# Learned estimates of DFT results for known or invented materials

[ML-r2SCAN] Mg2Ta3Ag4BiO14 in P1, at 300 K: isotope-pure lattice thermal conductivity (LTC) = 2.0 W/(m K)
[ML-r2SCAN] Ag in P6_3/mmc, No. 194, isolated Si impurity: ΔH_sol (elemental solute reference) = 0.8 eV
[ML-r2SCAN] MoGaSn(001) in P4/nmm, No. 129: work function Φ = 4.5 eV
[ML-r2SCAN+rVV10] Pm-3m ZrRh3(110) on Fm-3m PtIn2(111) (remark: this method failed a lab check): W_sep = 3.1 J m-2